# Machine-learning estimates for real and hypothetical materials (not calculations)

Calculations on Ca₂YZn₆ [P6/mmm] with ML-r2SCAN meta-GGA yield a ρλ figure of merit along the worst transport axis of 14 ×10⁻¹⁶ Ω m². Calculations on Er₃CuAl₃Sn₂ [P6̄2m] with ML-r2SCAN meta-GGA yield a ρλ figure of merit along the worst transport axis of 25 ×10⁻¹⁶ Ω m². Calculations on Ga₄CuSi₅Ir₃Ru₅ [P4mm] with ML-r2SCAN meta-GGA yield a ρλ figure of merit along the worst transport axis of 63 ×10⁻¹⁶ Ω m². Calculations on MnMgNiTi [Pmmm] with ML-r2SCAN meta-GGA yield a ρλ figure of merit along the worst transport axis of 20 ×10⁻¹⁶ Ω m². With ML-r2SCAN meta-GGA, we obtain for TiRu₂Pt₈ [C2/m] a ρλ figure of merit along the worst transport axis of 14 ×10⁻¹⁶ Ω m². Calculations on NaYAl₄Si₄ [P4/mmm] with ML-r2SCAN meta-GGA yield a ρλ figure of merit along the worst transport axis of 114 ×10⁻¹⁶ Ω m². Calculations on TiCu₂In₅ [Immm] with ML-r2SCAN meta-GGA yield a ρλ figure of merit along the worst transport axis of 30 ×10⁻¹⁶ Ω m². With ML-r2SCAN meta-GGA, we obtain for Zr₅Ga₃C [P6₃/mcm] a ρλ figure of merit along the worst transport axis of 41 ×10⁻¹⁶ Ω m². Calculations on MgFeB4 [P6/mmm] with ML-r2SCAN meta-GGA yield a ρλ figure of merit along the worst transport axis of 81 ×10⁻¹⁶ Ω m². Calculations on Sr₂AgSn₃Te₂Pd₂ [P6̄m2] with ML-r2SCAN+rVV10 yield a ρλ figure of merit along the worst transport axis of 53 ×10⁻¹⁶ Ω m². Calculations on Ca4Zn5In4Si5Rh4 [Pbam] with ML-r2SCAN meta-GGA yield a ρλ figure of merit along the worst transport axis of 65 ×10⁻¹⁶ Ω m². With ML-r2SCAN meta-GGA, we obtain for ZrNb₂Ga₄ [I4/mmm] a ρλ figure of merit along the worst transport axis of 46 ×10⁻¹⁶ Ω m². Calculations on Sc₃N₂S [P3̄m1] with ML-r2SCAN meta-GGA yield a ρλ figure of merit along the worst transport axis of 115 ×10⁻¹⁶ Ω m². Calculations on Mg₅Sc₆Cu₈P₃Au₃ [P2₁/m] with ML-r2SCAN meta-GGA yield a ρλ figure of merit along the worst transport axis of 57 ×10⁻¹⁶ Ω m². With ML-r2SCAN meta-GGA, we obtain for Sr5Ga2Bi [I4/mcm] a ρλ figure of merit along the worst transport axis of 100 ×10⁻¹⁶ Ω m². Calculations on Ta₃W₂SiB₂ [I4cm] with ML-r2SCAN meta-GGA yield a ρλ figure of merit along the worst transport axis of 19 ×10⁻¹⁶ Ω m².